Estimates for ideal, clean interfaces

Compound & Method & Ideal work of separation (W_sep) [J m-2] \\
\hline
tetragonal TiAl(101)/orthorhombic Ta5B6(010) junction & ML-predicted r²SCAN+rVV10 & 4.93 \\
orthorhombic YGe3(010)/bcc Ta(111) junction & ML-predicted r²SCAN+rVV10 & 4.51 \\